1. Na8Th3ZrSe12 (No. 5): ML-r2SCAN bulk modulus B0 33.0 GPa
2. Cu2ZnGe2 (No. 164): ML-r2SCAN bulk modulus B0 98 GPa
3. Ti4Sb7Se17 (No. 1): ML-r2SCAN bulk modulus B0 21.5 GPa
4. Sc10Co3Rh5Au2 (No. 42): ML-r2SCAN bulk modulus B0 125 GPa
5. Mn2Zn6Al (No. 69): ML-r2SCAN bulk modulus B0 92 GPa
6. Ni3Pb (No. 221): ML-PBEsol bulk modulus B0 171 GPa
7. BaCe2Si2S8 (No. 2): ML-r2SCAN+rVV10 bulk modulus B0 42.0 GPa
8. AgMgZnInS4 (I-4): ML-r2SCAN+rVV10 bulk modulus B0 66 GPa
9. ScRhCl6 (No. 148): ML-r2SCAN bulk modulus B0 17.7 GPa
10. SrMg3Co2 (No. 191): ML-r2SCAN bulk modulus B0 46.8 GPa
11. ZnPdNiSi2 (No. 119): ML-r2SCAN bulk modulus B0 150 GPa
12. Tl3CaHgTa3O14 (No. 166): ML-r2SCAN+rVV10 bulk modulus B0 167 GPa
13. ScGeTe3 (No. 148): ML-r2SCAN+D4 bulk modulus B0 23.6 GPa
14. BaSr2Ca3InCu2 (Amm2): ML-r2SCAN bulk modulus B0 22.8 GPa
15. La2SnO2 (No. 139): ML-r2SCAN+rVV10 bulk modulus B0 61 GPa
16. LiCoH3Ir (No. 139): ML-r2SCAN bulk modulus B0 121 GPa